ML-DFT (r2SCAN) gives CuS2O7 (P-1) a hole mass of 11.5 m_e. ML-DFT (r2SCAN) gives NiNp4O15RbTi (C2/c) a hole mass of 37 m_e. ML-r2SCAN, averaged at 300 K, over all directions predicts that Cl3Y (R-3c) has a mean hole mass of 2.52 mₑ. ML-r2SCAN, averaged at 300 K, over all directions predicts that Ca4MgN6Si2 (Fddd) has a mean hole mass of 1.42 mₑ. ML-DFT (r2SCAN) gives Ag7Ga8LiO16 (P1) a hole mass of 5.8 m_e. ML-DFT (r2SCAN) predicts that LaO6Tl3 (Ia-3) has a hole mass of 2.54 m_e. ML-DFT (r2SCAN) predicts that ordered Fr2Na0.75Li0.25Ga3F12 (R-3m) has a hole mass of 27.3 m_e. ML-DFT (r2SCAN) predicts that Ca2H4MgO10P2 (Cmc2_1) has a hole mass of 6.9 m_e. ML-DFT (r2SCAN) predicts that AlKO7V2 (Cmcm) has a hole mass of 3.24 m_e. ML-DFT (r2SCAN) predicts that Ba3O6Te (R-3) has a hole mass of 5.1 m_e. ML-r2SCAN+rVV10 predicts that ordered K2LiIn0.5Ga0.5P2 (P1) has a hole mass of 1.25 m_e. ML-DFT (r2SCAN) gives CdGeO5Sn (R-3) a hole mass of 5.5 m_e. ML-HSE06 + spin-orbit coupling gives CuGaSe2SiTe2 (C2) a hole mass of 0.51 m_e. ML-DFT (r2SCAN) predicts that H8MgN4Na2 (P2_1/c) has a hole mass of 5.5 m_e. ML-DFT (r2SCAN) predicts that B2CaN4Sr2 (R-3m) has a hole mass of 1.16 m_e. ML-r2SCAN+rVV10 gives AlAsSeZn (Pmn2_1) a hole mass of 0.52 m_e. ML-r2SCAN+U predicts that AlCoO6Y2 (P2_1/c) has a hole mass of 4.9 m_e. ML-DFT (r2SCAN) gives BiGaMoO6 (P42nm) a hole mass of 1.36 m_e. ML-r2SCAN+rVV10 gives BaBi2GaS9Sr2 (C2) a hole mass of 2.73 m_e. ML-r2SCAN+rVV10 gives CH2O2·HF (Pnma) a hole mass of 6.2 m_e. ML-r2SCAN+rVV10 gives BiCl6HK2 (P1) a hole mass of 4.1 m_e. ML-r2SCAN+rVV10 predicts that Cs3Ca2NpSe6 (C2/m) has a hole mass of 6.1 m_e. ML-r2SCAN+rVV10 predicts that AgF6LiPu (P-31c) has a hole mass of 10.7 m_e. ML-r2SCAN+U predicts that Mg6Ni3O14V2 (I-4) has a hole mass of 6.5 m_e.